- Ga2Cu5Ni5Pt12 [R3m]: ML-r²SCAN plasma frequency 4.44 eV
- In₂SiBi [Pmmn, No. 59]: ML-r2SCAN+rVV10 plasma frequency 6.12 eV
- Zn₄OsSc₅ [P4/mmm, No. 123]: ML-r²SCAN plasma frequency 3.99 eV
- NiCo₂₈ [I4̄3m, No. 217]: ML-r²SCAN plasma frequency 5.48 eV
- Pd₄TaY [P4/mmm, No. 123]: ML-r²SCAN plasma frequency 4.28 eV
- Rh₇La₃Ge₂ [R3̄m, No. 166]: ML-r²SCAN plasma frequency 2.97 eV
- Sr8Co3Br [P-3m1]: ML-r²SCAN plasma frequency 1.57 eV
- Au₅IrMn₄ [P4/mmm, No. 123]: ML-r²SCAN plasma frequency 4.16 eV